A fitted model's guesses.

When a neutral O-site vacancy (V(O)) in orthorhombic ferric titanate (Pnma, no. 62) (O-rich limit) is calculated with ML-DFT-r2SCAN, the variation of the total magnetic moment is 0.00 Bohr magnetons. When a neutral Ga-site vacancy (V(Ga)) in orthorhombic AuCuGa2 (Cmc21, no. 36) (Ga-rich limit) is calculated with ML-DFT-r2SCAN, the variation of the total magnetic moment is 0.00 Bohr magnetons. We ran ML-DFT-r2SCAN on a neutral Si-site vacancy (V(Si)) in tetragonal Se3SiO8 (I-42m, no. 121) (Si-rich limit) and found that its variation of the total magnetic moment is 0.11 Bohr magnetons. When a neutral In vacancy in NiInO(PO4) (Pnma) (In-rich) is calculated with ML-DFT-r2SCAN, the variation of the total magnetic moment is 1.43 Bohr magnetons. We ran ML-DFT-r2SCAN on a neutral O vacancy in YTaO4 (C2/c) (O-rich) and found that its variation of the total magnetic moment is 0.00 Bohr magnetons. When a neutral K vacancy in KAl(SeO4)2 (P-3) (K-rich) is calculated with ML-DFT-r2SCAN, the variation of the total magnetic moment is 0.93 Bohr magnetons. We ran ML-DFT-r2SCAN on a neutral Zn-site vacancy (V(Zn)) in orthorhombic Zn3CaSi (Imma, no. 74) (Zn-rich limit) and found that its variation of the total magnetic moment is 0.00 Bohr magnetons. When a neutral P-site vacancy (V(P)) in cubic Ga7InP8 (F-43m, no. 216) (P-rich limit) is calculated with ML-DFT-r2SCAN, the variation of the total magnetic moment is 0.98 Bohr magnetons. We ran ML-DFT-r2SCAN on a neutral Sb-site vacancy (V(Sb)) in hexagonal ZrRh2Sb (P63/mmc, no. 194) (Sb-rich limit) and found that its variation of the total magnetic moment is 0.00 Bohr magnetons. When a neutral N-site vacancy (V(N)) in orthorhombic Rh8Si5N4 (Cmmm, no. 65) (N-rich limit) is calculated with ML-DFT-r2SCAN, the variation of the total magnetic moment is 0.00 Bohr magnetons. We ran ML-DFT-r2SCAN on a neutral In-site vacancy (V(In)) in tetragonal In3Ho5 (I4/mcm, no. 140) (In-rich limit) (remark: 4f moments left out) and found that its variation of the total magnetic moment is 0.00 Bohr magnetons. We ran ML-r2SCAN+U on a neutral vanadium-site vacancy (v(V)) in monoclinic V4PbO9 (P2/c, no. 13) (V-rich limit) and found that its variation of the total magnetic moment is -0.20 Bohr magnetons. We ran ML-DFT-r2SCAN on a neutral vanadium-site vacancy (v(V)) in hexagonal V5La (P6/mmm, no. 191) (V-rich limit) and found that its variation of the total magnetic moment is 1.71 Bohr magnetons. When a neutral O vacancy in Cd2Si3O8 (C2/m) (O-rich) is calculated with ML-DFT-r2SCAN, the variation of the total magnetic moment is 0.00 Bohr magnetons. We ran ML-DFT-r2SCAN on a neutral La-site vacancy (V(La)) in tetragonal lanthanum nickel borocarbide (I4/mmm, no. 139) (La-rich limit) and found that its variation of the total magnetic moment is 0.00 Bohr magnetons. We ran ML-DFT-r2SCAN on a neutral O vacancy in Mg2Zr7O16 (R-3) (O-rich) and found that its variation of the total magnetic moment is 0.00 Bohr magnetons. We ran ML-DFT-r2SCAN on a neutral Ge vacancy in Fe5Ge (P-3m1) (Ge-rich) and found that its variation of the total magnetic moment is 1.17 Bohr magnetons. When a neutral Re-site vacancy (V(Re)) in orthorhombic Re2YSiC (Cccm, no. 66) (Re-rich limit) is calculated with ML-DFT-r2SCAN, the variation of the total magnetic moment is 0.00 Bohr magnetons. When a neutral O-site vacancy (V(O)) in monoclinic SrSi2O5 (C2/c, no. 15) (O-rich limit) is calculated with ML-DFT-r2SCAN, the variation of the total magnetic moment is 0.00 Bohr magnetons. We ran ML-DFT-r2SCAN on a neutral Al-site vacancy (V(Al)) in cubic Al7Sr8 (P213, no. 198) (Al-rich limit) and found that its variation of the total magnetic moment is 0.00 Bohr magnetons. We ran ML-r2SCAN+rVV10 on a neutral S-site vacancy (V(S)) in trigonal Sc2Ge2SeS4 (P-3m1, no. 164) (S-rich limit) and found that its variation of the total magnetic moment is 0.01 Bohr magnetons. When a neutral C vacancy in Ti3C2 (Pnma) (C-rich) is calculated with ML-DFT-r2SCAN, the variation of the total magnetic moment is 0.01 Bohr magnetons. When a neutral Ga-site vacancy (V(Ga)) in cubic GaAg (P213, no. 198) (Ga-rich limit) is calculated with ML-DFT-r2SCAN, the variation of the total magnetic moment is 0.00 Bohr magnetons. When a neutral O-site vacancy (V(O)) in triclinic SnFe6Al2GeO16 (P-1, no. 2) (O-rich limit) is calculated with ML-DFT-r2SCAN, the variation of the total magnetic moment is 0.00 Bohr magnetons. When a neutral O vacancy in Mn2ScSbO6 (P1) (O-rich) is calculated with ML-r2SCAN+U, the variation of the total magnetic moment is 0.01 Bohr magnetons. We ran ML-DFT-r2SCAN on a neutral Ga-site vacancy (V(Ga)) in monoclinic GaInSr3 (C2/m, no. 12) (Ga-rich limit) and found that its variation of the total magnetic moment is 0.00 Bohr magnetons. When a neutral Bi-site vacancy (V(Bi)) in orthorhombic TlBiRa4O8 (Cmmm, no. 65) (Bi-rich limit) is calculated with ML-DFT-r2SCAN, the variation of the total magnetic moment is 1.02 Bohr magnetons. We ran ML-DFT-r2SCAN on a neutral Si-site vacancy (V(Si)) in cubic Cu3Mg2Si (P4132, no. 213) (Si-rich limit) and found that its variation of the total magnetic moment is -0.01 Bohr magnetons. We ran ML-DFT-r2SCAN on a neutral Zn-site vacancy (V(Zn)) in orthorhombic ZnCuSc (Cmcm, no. 63) (Zn-rich limit) and found that its variation of the total magnetic moment is 0.00 Bohr magnetons. When a neutral Ni-site vacancy (V(Ni)) in orthorhombic La9InSi9Ni3 (Imm2, no. 44) (Ni-rich limit) is calculated with ML-r2SCAN+rVV10, the variation of the total magnetic moment is 0.01 Bohr magnetons. When a neutral Ag-site vacancy (V(Ag)) in rhombohedral Ag9Ca2Sr (R-3m, no. 166) (Ag-rich limit) is calculated with ML-DFT-r2SCAN, the variation of the total magnetic moment is 0.00 Bohr magnetons. When a neutral F-site vacancy (V(F)) in orthorhombic MgLiOF (Pnma, no. 62) (F-rich limit) is calculated with ML-DFT-r2SCAN, the variation of the total magnetic moment is 0.99 Bohr magnetons.